Estimated by a model fitted to DFT

| crystal | symmetry | case | theory | binding energy (positive if bound) for (Sb_C–Cr_i)³⁺ from Sb_C⁺ + Cr_i²⁺ [eV] |
|---|---|---|---|---|
| carbon (C) | Fd-3m, no. 227 | (Cr_i + Sb_C) complex | estimated HSE06 | -1.41 |